A fitted model's guesses for possibly hypothetical materials (not simulated directly):

| compound | space group | functional | electron density-of-states effective mass [mₑ] |
|---|---|---|---|
| Sr2LaAlGe2O9 | Cmcm | ML-DFT-r2SCAN | 0.42 |
| rubidium scandium protactinium telluride Rb2Sc2PaTe6 | C2/m | ML-r2SCAN+rVV10 | 2.8 |
| Ca3ZrPo2F18 | Cmcm | ML-DFT-r2SCAN | 5.4 |
| francium potassium fluoride FrK5F6 | Imm2 | ML-DFT-r2SCAN | 0.50 |
| H3IClF | Fdd2 | ML-DFT-r2SCAN | 0.91 |
| Fe3Hg2Te5I35 | Cm | ML-r2SCAN+U+rVV10 | 4.3 |
| BCrGeO5 | Pbam | ML-r2SCAN+U | 3.2 |
| ytterbium nickel oxide Yb2NiO4 | Fd-3m | ML-DFT-r2SCAN | 18.3 |